K2Zr(IO3)6 (space group R-3) | ML-DFT (r2SCAN) | shear modulus: 21.2 GPa
Al2AsP (space group P-4m2) | ML-DFT (r2SCAN) | shear modulus: 48.0 GPa
TaRh2Te6 (space group C2/m) | ML-r2SCAN+rVV10 | shear modulus: 24.5 GPa
CaV4BO12 (space group C2) | ML-r2SCAN+U | shear modulus: 30.0 GPa
LaY(AlH4)6 (space group Fm-3) | ML-DFT (r2SCAN) | shear modulus: 24.7 GPa
Y2Zr6Nb4Fe2Co2P13 (space group P-3m1) | ML-DFT (r2SCAN) | shear modulus: 95 GPa
Fe11Co10Rh2Zn9 (space group Amm2) | ML-DFT (r2SCAN) | shear modulus: 62 GPa
Ba6RhAu2Zn (space group R3) | ML-DFT (r2SCAN) | shear modulus: 7.8 GPa
NaSc22N22 (space group P-1) | ML-r2SCAN+rVV10 | shear modulus: 158 GPa
Rh8Mg (space group Fmmm) | ML-DFT (r2SCAN) | shear modulus: 119 GPa
ScTiRh2SbTe (space group P-4m2) | ML-DFT (r2SCAN) | shear modulus: 59 GPa
LaHfRh (space group P4/nmm) | ML-DFT (r2SCAN) | shear modulus: 19.6 GPa
TaMn7Al4Ge8 (space group P1) | ML-DFT (r2SCAN) | shear modulus: 67 GPa
ScGeBO5 (space group P-1) | ML-DFT (r2SCAN) | shear modulus: 102 GPa
Sr3Sn4Pb3Se10 (space group P2_1/c) | ML-r2SCAN+rVV10 | shear modulus: 23.4 GPa
Mg2NF (space group I41/amd) | ML-r2SCAN+rVV10 | shear modulus: 82 GPa